Surrogate-model predictions (not calculations)

We ran ML-r2SCAN on the neutral oxygen vacancy (V$_{O}$) in Li$_7$O$_6$Ta [R3] (O-rich) and found that its unrelaxed E$_{form}$ is 7.2 eV.

When a neutral Sr vacancy in Sr3GaSb3 [Cmce] (Sr-rich) is calculated with ML-r2SCAN+rVV10, the unrelaxed E$_{form}$ is 4.30 eV.

We ran ML-r2SCAN+rVV10 on the neutral carbon vacancy (V$_{C}$) in Y$_2$C (diyttrium carbide) [R$\bar{3}$m] (C-rich) and found that its unrelaxed E$_{form}$ is 1.95 eV.

When the neutral copper vacancy (V$_{Cu}$) in CuLiPmZr [P4mm] (Cu-rich) is calculated with ML-r2SCAN, the unrelaxed E$_{form}$ is 1.13 eV.

We ran ML-r2SCAN on the neutral niobium vacancy (Vac$_{Nb}$) in Nb$_3$Se$_6$V [P6$_3$22] (Nb-rich) and found that its unrelaxed E$_{form}$ is 4.46 eV.

When the neutral nickel vacancy (V$_{Ni}$) in Ni$_3$O$_4$Sr [Cmmm] (Ni-rich) is calculated with ML-r2SCAN, the unrelaxed E$_{form}$ is 2.03 eV.

We ran ML-r2SCAN on a neutral Co vacancy in ScCoN [Pnma] (Co-rich) and found that its unrelaxed E$_{form}$ is 1.11 eV.

When the neutral niobium vacancy (V$_{Nb}$) in NaNbO$_3$ (sodium niobate) [R$\bar{3}$] (Nb-rich) is calculated with ML-r2SCAN, the unrelaxed E$_{form}$ is 19.3 eV.

When the neutral arsenic vacancy (V$_{As}$) in As$_2$NbPd [Pnma] (As-rich) is calculated with ML-r2SCAN, the unrelaxed E$_{form}$ is 2.00 eV.

When the neutral tantalum vacancy (V$_{Ta}$) in Ni$_4$O$_9$Ta$_2$ [P2$_1$/c] (Ta-rich) is calculated with ML-r2SCAN, the unrelaxed E$_{form}$ is 17.9 eV.

When a neutral Cs vacancy in CsNbP2O6(P2O7) [P212121] (Cs-rich) is calculated with ML-r2SCAN, the unrelaxed E$_{form}$ is 7.2 eV.

We ran ML-r2SCAN on the neutral tin vacancy (V$_{Sn}$) in O$_7$Sn$_2$Sr$_2$ [Imma] (Sn-rich) and found that its unrelaxed E$_{form}$ is 13.5 eV.

When the neutral tellurium vacancy (V$_{Te}$) in BaIn$_2$Te$_4$ [R$\bar{3}$m] (Te-rich) is calculated with ML-r2SCAN+rVV10, the unrelaxed E$_{form}$ is 2.21 eV.

We ran ML-r2SCAN on the neutral germanium vacancy (V$_{Ge}$) in Ba$_2$Ge$_3$Sc$_3$ [Cmcm] (Ge-rich) and found that its unrelaxed E$_{form}$ is 3.00 eV.

When a neutral Cu vacancy in ZrCu2Zn9 [I41/amd] (Cu-rich) is calculated with ML-r2SCAN, the unrelaxed E$_{form}$ is 0.82 eV.

We ran ML-r2SCAN on the neutral tellurium vacancy (V$_{Te}$) in Se$_4$SnTe$_8$Zn$_{11}$ [P1] (Te-rich) and found that its unrelaxed E$_{form}$ is 3.84 eV.

We ran ML-r2SCAN+rVV10 on a neutral Nb vacancy in SnTaNbO6 [P-31c] (Nb-rich) and found that its unrelaxed E$_{form}$ is 17.0 eV.

When the neutral vanadium vacancy (Vac$_{V}$) in Gd$_3$O$_7$V [C222$_1$] (V-rich) is calculated with ML-r2SCAN, the unrelaxed E$_{form}$ is 17.0 eV.

We ran ML-r2SCAN on a neutral P vacancy in YCu2P2 [P-3m1] (P-rich) and found that its unrelaxed E$_{form}$ is 2.11 eV.

We ran ML-r2SCAN on the neutral tantalum vacancy (V$_{Ta}$) in Ba$_3$BeO$_9$Ta$_2$ [P$\bar{3}$m1] (Ta-rich) and found that its unrelaxed E$_{form}$ is 20.1 eV.

When the neutral fluorine vacancy (V$_{F}$) in PF$_3$ (phosphorus trifluoride) [P2$_1$2$_1$2$_1$] (F-rich) is calculated with ML-r2SCAN+rVV10, the unrelaxed E$_{form}$ is 4.80 eV.

When the neutral copper vacancy (V$_{Cu}$) in AsCu$_2$FO$_4$ [C2/c] (Cu-rich) is calculated with ML-r2SCAN, the unrelaxed E$_{form}$ is 4.71 eV.

When the neutral manganese vacancy (V$_{Mn}$) in MnO$_4$ [Pnnm] (Mn-rich) is calculated with ML-r2SCAN, the unrelaxed E$_{form}$ is 9.4 eV.

We ran ML-r2SCAN on the neutral neodymium vacancy (V$_{Nd}$) in HfNd$_6$O$_{12}$ [R$\bar{3}$] (Nd-rich) and found that its unrelaxed E$_{form}$ is 15.0 eV.

We ran ML-r2SCAN on the neutral oxygen vacancy (V$_{O}$) in YTaO$_4$ (yttrium tantalate) [C2/c] (O-rich) and found that its unrelaxed E$_{form}$ is 6.5 eV.

When the neutral germanium vacancy (V$_{Ge}$) in GeMg$_2$S$_4$ [I$\bar{4}$] (Ge-rich) is calculated with ML-r2SCAN, the unrelaxed E$_{form}$ is 5.6 eV.

We ran ML-r2SCAN on the neutral oxygen vacancy (V$_{O}$) in Fe$_3$Ga$_5$O$_{12}$ [Ia$\bar{3}$d] (O-rich) and found that its unrelaxed E$_{form}$ is 4.80 eV.

We ran ML-r2SCAN on a neutral Tb vacancy in LiTbP4O12 [C2/c] (Tb-rich) and found that its unrelaxed E$_{form}$ is 18.9 eV.

We ran ML-r2SCAN on the neutral scandium vacancy (V$_{Sc}$) in AcScSi [I4/mmm] (Sc-rich) and found that its unrelaxed E$_{form}$ is 2.32 eV.

We ran ML-r2SCAN on the neutral europium vacancy (V$_{Eu}$) in Er$_3$EuHg$_2$ [Cmmm] (Eu-rich) and found that its unrelaxed E$_{form}$ is 1.85 eV.

When the neutral nitrogen vacancy (V$_{N}$) in NNb$_2$Sn [P6$_3$/mmc] (N-rich) is calculated with ML-r2SCAN, the unrelaxed E$_{form}$ is 2.80 eV.

When a neutral B vacancy in YNbB4 [Pbam] (B-rich) is calculated with ML-r2SCAN, the unrelaxed E$_{form}$ is 3.40 eV.